Calculated results with some random noise added

Within approximate hybrid DFT (HSE06), interstitial H next to interstitial N in monoclinic HfO2 (space group P21/c) (remark: H_i–N_i(-2) can rearrange into a lower defect; the host may rearrange around H_i–N_i(-2); H_i–N_i can rearrange into a lower defect) is found to have a transition level above valence band (0/-2) of 3.71 eV.